## YCoTe(100) (F-43m), from the bulk band edges
ML-r2SCAN+rVV10 results
ionization potential: 3.6 eV

## Nb2PtSe2S4(20-1) (C2/m)
ML-r2SCAN+rVV10 results
work function: 5.6 eV